Estimated by a model fitted to DFT

| formula | space group | system | functional | result |
|---|---|---|---|---|
| diamond-cubic Ge | Fd-3m | lithium atom at an interstitial site beside arsenic in place of one germanium atom | ML-predicted HSE06 | complex binding energy with E_F at mid-gap -0.33 eV |
| Hf0.5Zr0.5O2 in hafnia's polar orthorhombic form, with Hf and Zr in alternate (001) planes | - | Ca substituting for Hf paired with Fe substituting for Zr | surrogate HSE06 | charge-neutral pair binding energy 0.7 eV |